Estimated by a model fitted to DFT

{"formula": "cubic Au (100) on an orthorhombic Mg₂SiO₄ (101) substrate", "xc": "ML-r²SCAN+rVV10", "remark": "this method failed a lab check: work of separation", "work of separation (WoS) [J m⁻²]": 1.04}